Estimates, from a fitted model

# ML-estimated lattice constant a [nm]; ML-estimated Debye temperature [K]; ML-estimated modulus of compression [GPa]; ML-estimated thermal conductivity [W/m·K]
FOs2 (Fd-3m): 0.501 287 250 30.6
rhombohedral Ge₀.₁Sn₀.₉Sb₂Te₄ (No. 166): 0.430 168 32 0.70
tetragonal CeCu₂P₂ (No. 139): 0.401 325 100 2.83
rhombohedral MgAg₄P₂ (No. 166): 0.545 213 73 16.0
rhombohedral KYSe₂ (No. 166): 0.418 256 39 3.28
tetragonal Ba₀.₅Cd₀.₅Ag₂GeS₄ (No. 121): 0.68 219 51 0.383
cubic Nb₀.₈₁₆Re₀.₀₃₄CoSb (No. 216): 0.67 358 150 5.9
hexagonal SrNi₆Si₆ (No. 191): 0.68 510 150 25.4
rhombohedral I₀.₈Br₀.₂F₃ (No. 167): 0.94 168 13 0.79
cubic ZrCu₂Ge (No. 225): 0.619 333 130 19.2
tetragonal BaMnSi (No. 109): 0.452 227 32 2.95
tetragonal PbHf₀.₃₅Ti₀.₆₅Fe₀.₀₀₈O₃ (No. 99): 0.387 297 90 1.74
cubic LiSbIr (No. 216): 0.613 241 110 14.2
tetragonal Gd₀.₈₅Y₀.₁₅Ge₂Ru₂ (No. 139): 0.430 301 130 15.5
Mo0.85W0.15 (Im-3m): 0.333 439 270 136
Cd3Cr2O6 (I4/mmm): 0.559 378 170 3.49